Properties predicted by machine learning for materials that may not exist (not simulated directly):

ML-r²SCAN gives NiRu3Se4 (space group Pm) a bulk elastic modulus of 98 GPa.